Approximate values from a learned model for possibly hypothetical materials (not first-principles results)

Calculations on an aluminum substitutional on germanium in tetragonal Ag<sub>2</sub>CdGeSe<sub>4</sub> in I-42m with ML-DFT-HSE06 (remark: further charges may be stable) yield an ε(0/-) − E<sub>v</sub> of 0.06 eV.

With ML-r²SCAN+rVV10 with HSE06 band edges, we obtain for a titanium substitutional on silicon in tetragonal Na<sub>2</sub>HgSiTe<sub>4</sub> in I-42m (remark: further charges may be stable) an ε(0/-) − E<sub>v</sub> of 1.15 eV.

Calculations on a palladium substitutional on indium in cubic diindium trioxide in Ia-3 with ML-DFT-HSE06 (remark: further charges may be stable) yield an ε(0/-) − E<sub>v</sub> of 2.32 eV.

Calculations on Ce vacancy in Na2LiCe3S6 in C2/m with ML-DD-RSH-CAM (remark: further charges may be stable) yield an ε(0/-) − E<sub>v</sub> of 1.96 eV.

With ML-r²SCAN+rVV10 with HSE06 band edges, we obtain for a sulfur substitutional on arsenic in rhombohedral Mg<sub>3</sub>ZnSi<sub>3</sub>As<sub>6</sub>Te in R3 (remark: further charges may be stable) an ε(0/-) − E<sub>v</sub> of 1.66 eV.

Calculations on an americium vacancy in hexagonal Am<sub>4</sub>OBr<sub>6</sub> in P6<sub>3</sub>mc with ML-r²SCAN with HSE06 band edges (remark: further charges may be stable) yield an ε(0/-) − E<sub>v</sub> of 0.89 eV.

Calculations on Ni on Al's site in Sr6ScAl(BO3)6 in R-3 with ML-DFT-HSE06 (remark: further charges may be stable) yield an ε(0/-) − E<sub>v</sub> of 1.26 eV.

With ML-r²SCAN+rVV10 with HSE06 band edges, we obtain for a tellurium vacancy in monoclinic AlGaTeS<sub>2</sub> in P2<sub>1</sub> (remark: further charges may be stable) an ε(0/-) − E<sub>v</sub> of 2.00 eV.